Estimated by a model fitted to DFT

With surrogate r2SCAN+rVV10, we obtain for a HoMg(100)/LiPb(11-20) stack an interfacial work of separation of 1.67 J/m².